# Values estimated by a neural network for possibly hypothetical materials (not calculations)

When NiPd2Au3 (space group P4/mmm) is calculated with ML-DFT (r2SCAN), the 33 component of the elastic stiffness tensor in Voigt notation is 192 GPa.
When Ca2Cu20Si11Sb3 (space group Fmm2) is calculated with ML-DFT (r2SCAN), the 33 component of the elastic stiffness tensor in Voigt notation is 189 GPa.
We ran ML-r2SCAN+U+rVV10 on RaNiF4 (space group Cmc21) and found that its 33 component of the elastic stiffness tensor in Voigt notation is 103 GPa.
When YMoIn4 (space group Pbam) is calculated with ML-DFT (r2SCAN), the 33 component of the elastic stiffness tensor in Voigt notation is 136 GPa.
When Mg2SiB48C2 (space group C222) is calculated with ML-DFT (r2SCAN), the 33 component of the elastic stiffness tensor in Voigt notation is 510 GPa.
When ordered Sr0.4Ca0.6H2 (space group C2/m) is calculated with ML-DFT (r2SCAN), the 33 component of the elastic stiffness tensor in Voigt notation is 82 GPa.
We ran ML-r2SCAN+rVV10 on Ba3LaO (space group P63/mmc) and found that its 33 component of the elastic stiffness tensor in Voigt notation is 39 GPa.
We ran ML-DFT (r2SCAN) on Ta3Ti3Si2Ag (space group P3m1) and found that its 33 component of the elastic stiffness tensor in Voigt notation is 242 GPa.
When Ba2Sn3(SeO3)6 (space group P21/c) is calculated with ML-r2SCAN+U, the 33 component of the elastic stiffness tensor in Voigt notation is 76 GPa.
When Y2ZrO5 (space group Cmcm) is calculated with ML-DFT (r2SCAN), the 33 component of the elastic stiffness tensor in Voigt notation is 232 GPa.
We ran ML-DFT (r2SCAN) on K2Na14Zr3S14 (space group Immm) and found that its 33 component of the elastic stiffness tensor in Voigt notation is 50 GPa.
When HfTiPdPt (space group C2/m) is calculated with ML-DFT (r2SCAN), the 33 component of the elastic stiffness tensor in Voigt notation is 258 GPa.
We ran ML-DFT (r2SCAN) on BaCaCoP2 (space group I-4m2) and found that its 33 component of the elastic stiffness tensor in Voigt notation is 77 GPa.
We ran ML-DFT (r2SCAN) on Sc11Ga20TcO48 (space group F222) and found that its 33 component of the elastic stiffness tensor in Voigt notation is 315 GPa.
When ScCaAg (space group P-62m) is calculated with ML-DFT (r2SCAN), the 33 component of the elastic stiffness tensor in Voigt notation is 61 GPa.
We ran ML-DFT (r2SCAN) on Co4ZnSnC2 (space group P-6m2) and found that its 33 component of the elastic stiffness tensor in Voigt notation is 313 GPa.
When Mo2Ir3Zn (space group P4/mmm) is calculated with ML-DFT (r2SCAN), the 33 component of the elastic stiffness tensor in Voigt notation is 398 GPa.
We ran ML-DFT (r2SCAN) on Ca3MgZr3TiAs4 (space group P-62m) and found that its 33 component of the elastic stiffness tensor in Voigt notation is 131 GPa.
When ThGa3 (space group I4/mmm) is calculated with ML-DFT (r2SCAN), the 33 component of the elastic stiffness tensor in Voigt notation is 147 GPa.
When Ta2Ti2FeHgC4 (space group Pm) is calculated with ML-DFT (r2SCAN), the 33 component of the elastic stiffness tensor in Voigt notation is 315 GPa.
When La3Ni3SnBi4O5 (space group Cmmm) is calculated with ML-r2SCAN+rVV10, the 33 component of the elastic stiffness tensor in Voigt notation is 96 GPa.
We ran ML-DFT (r2SCAN) on Y2IrGa6 (space group C2/m) and found that its 33 component of the elastic stiffness tensor in Voigt notation is 161 GPa.
We ran ML-r2SCAN+U on TlWAsO6 (space group P42nm) and found that its 33 component of the elastic stiffness tensor in Voigt notation is 202 GPa.
When TiTaLiC (space group P63mc) is calculated with ML-DFT (r2SCAN), the 33 component of the elastic stiffness tensor in Voigt notation is 213 GPa.
We ran ML-DFT (r2SCAN) on Co3Pd (space group P-6m2) and found that its 33 component of the elastic stiffness tensor in Voigt notation is 359 GPa.
When Mn9Fe6Mo5Pd20 (space group Pmc21) is calculated with ML-DFT (r2SCAN), the 33 component of the elastic stiffness tensor in Voigt notation is 258 GPa.
When CaAl2Te3Se (space group Cccm) is calculated with ML-r2SCAN+rVV10, the 33 component of the elastic stiffness tensor in Voigt notation is 53 GPa.
When TaTi3Ge16Ru20 (space group P-4) is calculated with ML-DFT (r2SCAN), the 33 component of the elastic stiffness tensor in Voigt notation is 377 GPa.
When Hf2Pt9Sn (space group P4/mmm) is calculated with ML-DFT (r2SCAN), the 33 component of the elastic stiffness tensor in Voigt notation is 328 GPa.
When RbUWO6 (space group Imma) is calculated with ML-r2SCAN+U, the 33 component of the elastic stiffness tensor in Voigt notation is 209 GPa.
We ran ML-r2SCAN+rVV10 on C8H12Ag2N4O6S (space group C2/c) and found that its 33 component of the elastic stiffness tensor in Voigt notation is 46 GPa.
We ran ML-DFT (r2SCAN) on LiTlZn14S16 (space group P3m1) and found that its 33 component of the elastic stiffness tensor in Voigt notation is 129 GPa.